* As3 Ba8 Cr7 Cu2 F50 (space group P2_1, no. 4), neutral missing arsenic atom (V_As), As-rich regime: ML-r2SCAN+U energy of formation 5.28 eV
* Cd2Ga6Sn2AsP9 (space group P2), (011) surface: ML-r2SCAN+rVV10 specific surface energy 0.93 J/m²
* Bi2 Nd3 Sr1 Te8 Y6 (space group Pm-3m, no. 221): ML-r2SCAN, quasi-harmonic to first order α_V/3 at room temperature (r2SCAN) 12.8 10⁻⁶/K
* lanthanum tungsten nitride (LaWN3) (space group C2/c, no. 15), missing nitrogen atom (V_N): ML-r2SCAN with HSE06 band edges (remark: further charges may be stable) (1+/0) thermodynamic transition level above the valence band edge 2.65 eV